{"formula": "TiSnS3", "sg": "Pnma", "case": "(001) surface", "xc": "ML-r²SCAN+rVV10", "valence band maximum below the vacuum level [eV]": 5.39}
{"formula": "EuYGe2O7", "sg": "C2", "case": "(221) surface", "xc": "ML-r²SCAN", "valence band maximum below the vacuum level [eV]": 6.33}
{"formula": "ScFeO3", "sg": "#185", "case": "(11-20) surface", "xc": "ML-r²SCAN", "valence band maximum below the vacuum level [eV]": 5.51}
{"formula": "CuMn(OH)4", "sg": "#14", "case": "(11-1) surface", "xc": "ML-r²SCAN+U+rVV10", "valence band maximum below the vacuum level [eV]": 4.99}
{"formula": "GaRuO4", "sg": "I-4m2", "case": "(112) surface", "xc": "ML-r²SCAN", "valence band maximum below the vacuum level [eV]": 6.49}
{"formula": "Sm7Al2ZnSb7Se11O14", "sg": "#2", "case": "(11-1) surface", "xc": "ML-r²SCAN", "remark": "4f levels left out", "valence band maximum below the vacuum level [eV]": 5.11}
{"formula": "HfV2O7", "sg": "C2/c", "case": "(110) surface", "xc": "ML-r²SCAN", "valence band maximum below the vacuum level [eV]": 8.78}
{"formula": "KMgPO4·H2O", "sg": "#31", "case": "(010) surface", "xc": "ML-r²SCAN", "valence band maximum below the vacuum level [eV]": 4.94}
{"formula": "Be2SiO4", "sg": "I-42m", "case": "(101) surface", "xc": "ML-r²SCAN", "valence band maximum below the vacuum level [eV]": 8.01}
{"formula": "Na3NbO4 (sodium orthoniobate)", "sg": "#139", "case": "(100) surface", "xc": "ML-r²SCAN", "valence band maximum below the vacuum level [eV]": 4.53}
{"formula": "AgTaTeS6", "sg": "P312", "case": "(0001) surface", "xc": "ML-r²SCAN", "valence band maximum below the vacuum level [eV]": 5.56}
{"formula": "CaCl2 (calcium chloride)", "sg": "#225", "case": "(111) surface", "xc": "ML-r²SCAN", "valence band maximum below the vacuum level [eV]": 7.75}
{"formula": "Ba3Ge6O12N2", "sg": "#147", "case": "(11-21) surface", "xc": "ML-r²SCAN", "valence band maximum below the vacuum level [eV]": 6.24}
{"formula": "Gd2Se2S", "sg": "#71", "case": "(011) surface", "xc": "ML-r²SCAN+rVV10", "valence band maximum below the vacuum level [eV]": 5.95}
{"formula": "Cs2MnSnSe4", "sg": "Fddd", "case": "(013) surface", "xc": "ML-r²SCAN+rVV10", "valence band maximum below the vacuum level [eV]": 4.26}
{"formula": "Hf2Mg2Ge7Au2O21", "sg": "C2", "case": "(100) surface", "xc": "ML-r²SCAN", "valence band maximum below the vacuum level [eV]": 6.00}